Approximate values from a learned model for materials that may not exist (not calculations):

CuMoO₆Te [#18] (T = 300 K) was studied in ML-r2SCAN+U+rVV10, where its phononic thermal diffusivity equals 1.0 mm²/s.

Ca₂N₄TaY [#31] (T = 300 K) was studied in ML-r²SCAN, where its phononic thermal diffusivity equals 8 mm²/s.

F₈SiZn₂ [#12] (T = 300 K) was studied in ML-r²SCAN, where its phononic thermal diffusivity equals 1.3 mm²/s.

Within ML-r2SCAN+rVV10, Cs₃P₇ [#8] (T = 300 K) is found to have a phononic thermal diffusivity of 0.34 mm²/s.

Within ML-r²SCAN, paralstonite barium calcium carbonate (T = 300 K) is found to have a phononic thermal diffusivity of 0.8 mm²/s.

Ag₂GeS₂Se₂Zn [#31] (T = 300 K) was studied in ML-r²SCAN, where its phononic thermal diffusivity equals 0.4 mm²/s.

Ca₂Cu₃O₅ [#65] (T = 300 K) was studied in ML-r²SCAN, where its phononic thermal diffusivity equals 2.2 mm²/s.

Within ML-r²SCAN, BaCrCuSe₃ [#11] (T = 300 K) is found to have a phononic thermal diffusivity of 1.3 mm²/s.